ML estimates for known or invented materials (not first-principles results).

[ML-r²SCAN] Zn29.3In7.5Si5.3Sn2.2O55.7 glass (remark: a learned potential made the glass): static dielectric constant = 12
[ML-r²SCAN] Ti26.3Zr7O66.7 glass (remark: a learned potential made the glass): static dielectric constant = 30
[ML-r²SCAN] amorphous Al56Mo35Zr9 oxide (remark: a learned potential made the glass): static dielectric constant = 11
[ML-r²SCAN] Sn23.6B11.6O64.7 glass (remark: a learned potential made the glass): static dielectric constant = 12